# Learned estimates of DFT results for materials that may not exist (not first-principles results)

RbNdCdTe3 (Cmcm) was studied in ML-r²SCAN+rVV10 (remark: without LO-TO splitting), where its highest zone-center phonon equals 164 cm⁻¹.
Within ML-r²SCAN, Mg2Pt5Ga (Pbam, No. 55) is found to have a bulk modulus of 186 GPa.
Within ML-HSE06+D3, HfPtSi (F-43m, No. 216) is found to have a static dielectric constant of 17.8.
Y incorporated on the Ca sublattice in Ca7Zr(AlO3)6 (R-3, No. 148) was studied in ML-HSE (remark: further charges may be stable), where its transition level above valence band (+1/0) equals 5.15 eV.
Within ML-r²SCAN+rVV10 with HSE06 band edges, the TaN(100)–ML PdSe2 interface (remark: this method failed a lab check) is found to have an electron barrier of 0.98 eV.
Within ML-r²SCAN, HoAgOSe (P4/nmm, No. 129) is found to have a bulk modulus of 87 GPa.
Within ML-HSE06 + spin-orbit coupling, the interface of ZnxMg1−xTe (x = 0.375) with In0.1875Al0.8125As0.6875Sb0.3125, coherently strained to (001)-oriented In0.125Al0.875Sb (remark: this method failed a lab check) is found to have an electron barrier from the first layer into the second of -0.64 eV.
The (1 1 2) surface of TiPt2Sr (I4/mmm, No. 139) was studied in ML-RPBE, where its adsorption energy of H by RPBE equals -0.39 eV.
A neutral O vacancy defect in Gd2MoO6 (P212121, No. 19) (O-rich conditions) was studied in ML-r²SCAN, where its formation energy equals 4.50 eV.
ZrCa3C4 (Pm-3m, No. 221) was studied in ML-GGA-PBEsol, where its phonon-limited resistivity at 300 K equals 32.1 μΩ cm.
Within ML-r²SCAN, Fe in dilute solid solution in bcc Cr is found to have a heat of solution from its element of 0.59 eV.
Within ML-r²SCAN+rVV10, SrIr (R-3m, No. 166) is found to have a formation energy of -0.25 eV per atom.
Within ML-r²SCAN, the (1 0 0) surface of CaCrCuAs2 (I-4m2, No. 119) is found to have a surface energy of 0.67 J/m².
A dilute Ga solute in Si (I41/amd) was studied in ML-r²SCAN, where its heat of solution from its element equals 0.39 eV.
InSn2Ge6Te4 (P1) was studied in ML-HSE, where its estimated band gap equals 0.00 eV.
Within ML-r²SCAN+rVV10, Be8ZnSi7S23 (C2/c) (at 300 K) is found to have an isotopically pure lattice thermal conductivity of 6.4 W/(m K).